Estimates, from a fitted model

Columns: ML-estimated volume per atom [Å^3]; ML-estimated thermal conductivity [W/m·K]
FeH4C6S2Cl2 = 14.71 2.2
K2Sb4O11 (Cc) = 14.35 4.6
LaH2O2Cl = 13.40 2.3
Br4GaSb4 = 34.2 0.73
RbGd2Ag3Se5 = 25.9 0.58
CuSe3NClO3 = 18.25 1.4
La2.9Eu0.1Ir = 31.1 0.68
H6C3BrO4 = 10.42 1.5
Ba4C3F5K3O9 = 16.34 1.2
Ca4GdY3O10 (Cm) = 14.41 1.8
Na5NdBi3O12 = 14.24 1.7
SrSb6Cu7 = 20.0 16
Er5Ga4 = 23.6 4.1
Ti2PtPd2 (P4/mbm) = 15.32 10
SbH4NO6 = 10.49 1.4
K3InN2 = 22.0 2.8
CdHgOBr = 21.6 1.0
TbP2Cu2O8 = 12.16 3.0
NbB2Ir = 10.61 18
Li2LuSi4O10F = 11.93 2.4
K3GaSF12 = 14.86 1.0
TiTeSb = 22.6 2.5
Co3H14C16O12 = 10.28 2.5
Eu2S2O7 = 13.10 3.8
K4Al3Se14 = 29.0 0.79
Tb2Co4P3 = 13.99 4.4
Dy4Au2O9 (Pbcn) = 13.54 2.7
Mo6Na20N14O9 = 15.19 2.5
Na3CoBrN2O6 = 14.46 1.2
YH3CSO7 = 10.70 1.8
La2TiZn3RuO10 = 12.16 1.5
CoRu0.9Rh0.1FeGe = 12.57 26